Estimates for ideal, clean interfaces

Within ML-r²SCAN+rVV10, tetragonal Sr₃Ti₂O₇(001) with a face-centered cubic Ag(110) overlayer (remark: this method failed a lab check: work of separation) is found to have a work of interfacial separation of 0.76 J m-2.
rhombohedral B₆As(101̄1) with a hexagonal Ho(0001) overlayer was studied in ML-r²SCAN+rVV10 (remark: this method failed a lab check: work of separation), where its work of interfacial separation equals 3.93 J m-2.
Within ML-r²SCAN+rVV10, Im-3m W(110) on Im-3m V(100) is found to have a work of interfacial separation of 5.05 J m-2.
rhombohedral NaErS₂(0001) with a hexagonal BN(0001) overlayer was studied in ML-r²SCAN+rVV10, where its work of interfacial separation equals 0.24 J m-2.